Surrogate-model predictions for possibly hypothetical materials.

Calculations on AgO₆PaRb₂ (#225) with ML-r²SCAN yield a distance to the next valence band of 0.000 eV.
With ML-r²SCAN, we obtain for Nb₂O₁₁Sr₆ (#1) a distance to the next valence band of 0.003 eV.
With ML-r2SCAN+rVV10, we obtain for F₃H₆N₃O₃Se₂Te (#2) a distance to the next valence band of 0.092 eV.
With ML-r²SCAN, we obtain for Ca₆F₂₆Mg₇ (#71) a distance to the next valence band of 0.003 eV.
With ML-r2SCAN+rVV10, we obtain for Na₄P₂Se₉ (#15) a distance to the next valence band of 0.003 eV.
With ML-r²SCAN, we obtain for Al₁₆HgO₃₂Sn₇ (#6) a distance to the next valence band of 0.172 eV.
Calculations on AgC₄F₆O₃SY₃ (#2) with ML-r2SCAN+rVV10 yield a distance to the next valence band of 0.167 eV.
Calculations on RbNaAg2Cl4 (I222) with ML-r2SCAN+rVV10 yield a distance to the next valence band of 1.477 eV.
Calculations on KNaO₄Se (#173) with ML-r²SCAN yield a distance to the next valence band of 0.000 eV.
With ML-r2SCAN+rVV10, we obtain for AgInS₄Sn (#74) a distance to the next valence band of 0.006 eV.
With ML-r²SCAN, we obtain for BiLi₂O₄Rh (#10) a distance to the next valence band of 0.640 eV.
With ML-r²SCAN, we obtain for KTi(CO3)(AsO4) (P21) a distance to the next valence band of 0.001 eV.